Estimated by a model fitted to DFT

## orthorhombic Pd2B (010)/tetragonal NbP (103) stack
ML-estimated r²SCAN+rVV10 results
W_sep: 2.32 J/m2

## NiSi (210)–Pt (111) interface
ML-estimated r²SCAN+rVV10 results
remark: this method has passed no lab check, and failed one on pairs that react
W_sep: 3.96 J/m2

## cubic LaPt2 (111)/cubic Al (100) stack
ML-estimated r²SCAN+rVV10 results
W_sep: 2.83 J/m2

## Pm-3m HoMg(110) on P42/nmc ZrO2(100)
ML-estimated r²SCAN+rVV10 results
remark: this method failed a lab check: work of separation
W_sep: 2.15 J/m2

## cubic Al (100)/cubic PdCu3 (111) stack
ML-estimated r²SCAN+rVV10 results
W_sep: 3.28 J/m2

## Fm-3m Co(111) on Fm-3m ScS(100)
ML-estimated r²SCAN+rVV10 results
W_sep: 2.03 J/m2

## P4/mbm YB4(100) on P63/mmc Ti2InN(0001)
ML-estimated r²SCAN+rVV10 results
W_sep: 3.05 J/m2

## Fm-3m SrF2(110) on Pm-3m CsPbBr3(110)
ML-estimated r²SCAN+rVV10 results
W_sep: 0.38 J/m2

## tetragonal MnPd (001)/cubic RbAu (100) stack
ML-estimated r²SCAN+rVV10 results
remark: this method failed a lab check: work of separation
W_sep: 1.56 J/m2

## Fd-3m LuIr2(111) on Pn-3m Ag2O(110)
ML-estimated r²SCAN+rVV10 results
remark: this method failed a lab check: work of separation
W_sep: 4.16 J/m2

## hexagonal Zn (10-10)/cubic RbCl (110) stack
ML-estimated r²SCAN+rVV10 results
remark: this method failed a lab check: work of separation
W_sep: 0.32 J/m2

## Ti2N (110)–Sr (001) interface
ML-estimated r²SCAN+rVV10 results
remark: this method has passed no lab check, and failed one on pairs that react
W_sep: 1.54 J/m2

## Pm-3m Pd3Sn(110) on R-3 CaSnO3(01-12)
ML-estimated r²SCAN+rVV10 results
remark: this method failed a lab check: work of separation
W_sep: 1.35 J/m2

## cubic Cr (100)/cubic Ra (110) stack
ML-estimated r²SCAN+rVV10 results
W_sep: 1.17 J/m2

## P-3m1 Co2AlSi2(01-11) on P63/mmc PtSn(10-10)
ML-estimated r²SCAN+rVV10 results
W_sep: 1.78 J/m2

## rhombohedral Mo3Te4 (10-11)/cubic SnTe (100) stack
ML-estimated r²SCAN+rVV10 results
remark: this method failed a lab check: work of separation
W_sep: 0.46 J/m2